Estimated by a model fitted to DFT

polar orthorhombic HfO2, W occupying one Hf site directly beside the W_Hf substitutional defect by ML-estimated HSE06 → energy gain upon W_Hf(-1) + W_Hf(-1) → W_Hf–W_Hf(-2) 0.36 eV
3C-SiC, complex of Ge occupying one Si site and one B atom in place of a host Si atom at nearest-neighbour separation by ML-estimated HSE06 → binding energy (positive if they attract) (B_Si(0) + Ge_Si(0) → B_Si–Ge_Si(0)) 0 eV